Estimated by a model fitted to DFT

With ML-predicted r²SCAN+rVV10, we obtain for hexagonal YGa₂(0001) on top of rhombohedral indium monoselenide (0001) (remark: this method failed a lab check: work of separation) an interfacial work of separation of 2.53 J/m².

With ML-predicted r²SCAN+rVV10, we obtain for rock-salt terbium monotelluride (100) on top of zircon-type hafnium silicate (101) (remark: this method failed a lab check: work of separation) an interfacial work of separation of 1.09 J/m².

Calculations on orthorhombic TcP₃(100) on top of 6H silicon carbide (101̄0) with ML-predicted r²SCAN+rVV10 yield an interfacial work of separation of 3.83 J/m².

With ML-predicted r²SCAN+rVV10, we obtain for calcium(111)/tantalum nitride (101̄0) (tungsten carbide structure) (remark: this method has passed no lab check, and failed one on pairs that react) an interfacial work of separation of 2.25 J/m².

Calculations on hexagonal cobalt(101̄0) on top of anti-Ruddlesden–Popper Ca₄Bi₂O(001) with ML-predicted r²SCAN+rVV10 (remark: this method failed a lab check: work of separation) yield an interfacial work of separation of 1.44 J/m².

With ML-predicted r²SCAN+rVV10, we obtain for bcc chromium(100) on top of tetragonal germanium dioxide (100) (remark: this method failed a lab check: work of separation) an interfacial work of separation of 4.04 J/m².

With ML-predicted r²SCAN+rVV10, we obtain for body-centered tetragonal indium(110) on top of orthorhombic silver selenate (011) (remark: this method failed a lab check: work of separation) an interfacial work of separation of 1.1 J/m².

Calculations on hexagonal Mn₅Ge₃(101̄0) on top of scheelite-type CaZnF₄(112) with ML-predicted r²SCAN+rVV10 (remark: this method failed a lab check: work of separation) yield an interfacial work of separation of 0.88 J/m².